A fitted model's guesses for possibly hypothetical materials

ML-r2SCAN with HSE06 band edges run on double perovskite lanthanum magnesium titanate, point defect Zr_La, optimal growth conditions for forming the defect (remark: further charges may be stable) finished: formation energy with the Fermi level at midgap = -0.1 eV